Estimates for ideal, clean interfaces

[estimated r2SCAN+rVV10] cubic YPd3(110)/cubic LuRh2(100) interface: ideal work of separation = 3.65 J/m^2
[estimated r2SCAN+rVV10] tetragonal PdHg(101)/hexagonal Sc5Ge3(0001) interface: ideal work of separation = 2.57 J/m^2
[estimated r2SCAN+rVV10] rhombohedral KLaO2(10-14)/orthorhombic Sc2S3(001) interface: ideal work of separation = 0.95 J/m^2
[estimated r2SCAN+rVV10] antifluorite Rh2P(110)/CsCl-type ErMg(110) interface: ideal work of separation = 3.84 J/m^2
[estimated r2SCAN+rVV10] cubic Mo3Si(110)/cubic BaZrO3(110) interface (remark: this method failed a lab check: work of separation): ideal work of separation = 1.94 J/m^2
[estimated r2SCAN+rVV10] Im-3m K(100) on Im-3m Nb(110): ideal work of separation = 0.77 J/m^2
[estimated r2SCAN+rVV10] orthorhombic Ni2Si(001)/cubic GaSb(100) interface (remark: this method failed a lab check: work of separation): ideal work of separation = 1.93 J/m^2
[estimated r2SCAN+rVV10] 1:2 ordered perovskite Ba3MgNb2O9(01-11)/tetragonal BaTiO3(100) interface: ideal work of separation = 2.86 J/m^2
[estimated r2SCAN+rVV10] cubic SrTl(110)/tetragonal SnO2(100) interface (remark: this method failed a lab check: work of separation): ideal work of separation = 2.15 J/m^2
[estimated r2SCAN+rVV10] orthorhombic ZrSi(001)/trigonal Tm2O2S(0001) interface (remark: this method failed a lab check: work of separation): ideal work of separation = 1.85 J/m^2
[estimated r2SCAN+rVV10] cubic Laves phase LuIr2(100)/rhombohedral perovskite LaCuO3(01-12) interface: ideal work of separation = 5.22 J/m^2
[estimated r2SCAN+rVV10] Pm-3m YMg(100) on Pnnm CuSe2(001): ideal work of separation = 4.76 J/m^2
[estimated r2SCAN+rVV10] Re(0001) on Co-ended CoSi(111) (FeSi structure) (remark: this method has passed no lab check, and failed one on pairs that react): ideal work of separation = 4.2 J/m^2
[estimated r2SCAN+rVV10] Cd(0001) in contact with NaF(001) (rock salt structure) (remark: this method failed a lab check: a work of adhesion's change between two substrates): ideal work of separation = 0.28 J/m^2
[estimated r2SCAN+rVV10] cubic BeS(110)/cubic OsSi(110) interface: ideal work of separation = 1.56 J/m^2
[estimated r2SCAN+rVV10] Pt3Sn(111) on HfN(110) (rock salt structure) (remark: this method has passed no lab check, and failed one on pairs that react): ideal work of separation = 3.9 J/m^2